Estimates from a network trained on simulations for real and hypothetical materials (not simulated directly)

Within ML-r²SCAN+U, V2FeSn4O11 (I41/acd) (at 300 kelvin) is found to have a k_L (no isotope scattering) of 2.39 W/mK.
BiCo3O8 (P63mc) (at 300 kelvin) was studied in ML-DFT (r2SCAN), where its k_L (no isotope scattering) equals 17.3 W/mK.
Y3ScO6 (R-3) (at 300 kelvin) was studied in ML-DFT (r2SCAN), where its k_L (no isotope scattering) equals 12.5 W/mK.
Within ML-DFT (r2SCAN), SrLaAlTcO6 (Pmma) is found to have an isotropic average of the lattice thermal conductivity tensor at 300 K without isotopic disorder (phonon Boltzmann equation, r2SCAN meta-GGA) of 5.2 W/mK.
Bi2MnScO6 (P-1) (at 300 kelvin) was studied in ML-DFT (r2SCAN), where its k_L (no isotope scattering) equals 2.29 W/mK.
Within ML-DFT (r2SCAN), Ca2AuAs (P21/m) (temperature: 300) is found to have an isotropic average of the lattice thermal conductivity tensor at 300 K without isotopic disorder (phonon Boltzmann equation, r2SCAN meta-GGA) of 2.05 W/mK.
Within ML-DFT (r2SCAN), PbAuAsO4 (P3) (temperature: 300) is found to have an isotropic average of the lattice thermal conductivity tensor at 300 K without isotopic disorder (phonon Boltzmann equation, r2SCAN meta-GGA) of 0.88 W/mK.
Within ML-DFT (r2SCAN), MgCdSb4 (F222) is found to have an isotropic average of the lattice thermal conductivity tensor at 300 K without isotopic disorder (phonon Boltzmann equation, r2SCAN meta-GGA) of 2.17 W/mK.
Within ML-DFT (r2SCAN), NdOF (neodymium oxyfluoride) (R-3m) (at 300 kelvin) is found to have a k_L (no isotope scattering) of 7.9 W/mK.
Within ML-r²SCAN+rVV10, AgInSe2 (Pna21) (at 300 K) is found to have a k_L (no isotope scattering) of 0.64 W/mK.
Within ML-DFT (r2SCAN), HgGa2Se3S (P1) (at 300 kelvin) is found to have a k_L (no isotope scattering) of 1.78 W/mK.
Zn6VO4(PO4)3 (P1) (at 300 kelvin) was studied in ML-DFT (r2SCAN), where its k_L (no isotope scattering) equals 1.67 W/mK.
Within ML-DFT (r2SCAN), Sc2SiO5 (scandium oxyorthosilicate) (P-1) (at 300 kelvin) is found to have a k_L (no isotope scattering) of 6.5 W/mK.
Within ML-DFT (r2SCAN), Er2Mo3O12 (Pba2) (at 300 K) is found to have a k_L (no isotope scattering) of 1.07 W/mK.
BaPdMoO6 (P312) (at 300 kelvin) was studied in ML-DFT (r2SCAN), where its k_L (no isotope scattering) equals 3.4 W/mK.
Within ML-DFT (r2SCAN), Li7TaO6 (P1) (temperature: 300) is found to have an isotropic average of the lattice thermal conductivity tensor at 300 K without isotopic disorder (phonon Boltzmann equation, r2SCAN meta-GGA) of 3.15 W/mK.
AgMgAuF6 (P-31c) (at 300 kelvin) was studied in ML-r²SCAN+U, where its k_L (no isotope scattering) equals 1.55 W/mK.
LiMoO2 (P63/mmc) (temperature: 300) was studied in ML-DFT (r2SCAN), where its isotropic average of the lattice thermal conductivity tensor at 300 K without isotopic disorder (phonon Boltzmann equation, r2SCAN meta-GGA) equals 7.8 W/mK.
KCuC2 (P4/mmm) (at 300 K) was studied in ML-DFT (r2SCAN), where its k_L (no isotope scattering) equals 8.5 W/mK.
Ba2OTe (P4/nmm) was studied in ML-DFT (r2SCAN), where its isotropic average of the lattice thermal conductivity tensor at 300 K without isotopic disorder (phonon Boltzmann equation, r2SCAN meta-GGA) equals 2.66 W/mK.
Rb6Mg3Si2Po9 (P-62m) (temperature: 300) was studied in ML-DFT (r2SCAN), where its isotropic average of the lattice thermal conductivity tensor at 300 K without isotopic disorder (phonon Boltzmann equation, r2SCAN meta-GGA) equals 0.38 W/mK.
Li2Sr2US5 (C2) (at 300 K) was studied in ML-DFT (r2SCAN), where its k_L (no isotope scattering) equals 2.45 W/mK.
Within ML-DFT (r2SCAN), Ca3SiO4I2 (P-1) is found to have an isotropic average of the lattice thermal conductivity tensor at 300 K without isotopic disorder (phonon Boltzmann equation, r2SCAN meta-GGA) of 0.93 W/mK.
Na2FeGeS4 (I-4) (temperature: 300) was studied in ML-DFT (r2SCAN), where its isotropic average of the lattice thermal conductivity tensor at 300 K without isotopic disorder (phonon Boltzmann equation, r2SCAN meta-GGA) equals 1.49 W/mK.